Neural-network predictions for known or invented materials:

Calculations on a film of BiOBr(001) on CuGaSe₂(110) with ML-r2SCAN+rVV10 with HSE06 band edges yield a valence band step from CuGaSe₂ to BiOBr of -2.29 eV. With ML-r2SCAN, we obtain for Sn₄Cu₂NbTi [P4mm] a shear elastic modulus of 58 GPa. Calculations on RbTmO₂(10-14) contacted by Hf(0001) with ML-r2SCAN+rVV10 with HSE06 band edges (remark: this method failed a lab check; 4f levels left out) yield an n-type Schottky barrier height of 0.82 eV. With ML-r2SCAN with HSE06 band edges, we obtain for the point defect Be_Al in MgAl₂O₄ (magnesium aluminate) [Fd-3m] (optimal growth conditions for forming the defect) (remark: further charges may be stable) a formation energy with the Fermi level at midgap of 1.42 eV.